Compound & Symmetry & Theory & (ρλ)_max (worst transport axis) [×10⁻¹⁶ Ω m²] \\
\hline
Sc4Ir3Tl2 & Cmmm & ML-r2SCAN & 29.4 \\